# Neural-network predictions for known or invented materials (not simulated directly)

| Compound | Method | Remark | Density (d) [g/cm³] |
|---|---|---|---|
| amorphous Zn0.73Zr0.13Hf0.14O1.27 | ML-r2SCAN+rVV10 | a learned potential made the glass | 6.29 |
| amorphous Si90Co10 oxynitride with 14% N | ML-r2SCAN+rVV10 | a learned potential made the glass | 2.54 |
| amorphous Hf56Pb44 oxide | ML-r2SCAN+rVV10 | a learned potential made the glass | 8.83 |
| amorphous BiSiOxNy (Bi:Si = 83:17, O:N = 58:42) | ML-r2SCAN+rVV10 | a learned potential made the glass | 7.53 |
| amorphous Na0.49B0.32Si0.19O1.105 | ML-r2SCAN+rVV10 | a learned potential made the glass | 2.33 |
| amorphous Zr0.26Mg0.16Ge0.58 | ML-DFT-r2SCAN | a learned potential made the glass | 5.63 |
| amorphous Fe0.43Co0.41Zr0.16 | ML-DFT-r2SCAN | a learned potential made the glass | 7.91 |
| amorphous Bi0.8Zn0.2O1.4 | ML-r2SCAN+rVV10 | a learned potential made the glass | 8.03 |